Surrogate-model predictions

Formula  Theory  Remark  Work of separation per unit area [J/m^2]
hexagonal BN(0001)/rhombohedral NaErS2(0001) junction  estimated r2SCAN+rVV10  -  0.24
cubic LaPt2(110)/cubic Ho2O3(110) junction  estimated r2SCAN+rVV10  this method failed a lab check: work of separation  1.83
rhombohedral LiPb(01-12)/hexagonal YB2(10-11) junction  estimated r2SCAN+rVV10  -  1.45
cubic Mo(110)/tetragonal CdSnAs2(101) junction  estimated r2SCAN+rVV10  this method failed a lab check: work of separation  2.43